Machine-learning estimates for known or invented materials (not simulated directly):

formula; space group; case; method; remark; result
HfWN2; Pnma; (011) surface; ML-r2SCAN+rVV10; -; vacuum work function 3.3 eV
a-ZrYON (28.7 at.% Zr, 10.6 at.% Y, 35.2 at.% O and 25.5 at.% N); -; -; ML-r2SCAN with HSE06's shift; "a learned potential made the glass; this method failed a lab check"; predicted band gap energy by the Tauc method 3.2 eV
CdAl2S4; I-4; at 300 K; ML-r2SCAN meta-GGA; -; lattice thermal conductivity κ_l in the absence of isotopic disorder 7 W/mK
ordered AlTlZn0.5Cd0.5O4; Imma, #74; (001) facet; ML-r2SCAN+rVV10; -; γ_surf 1.1 J/m^2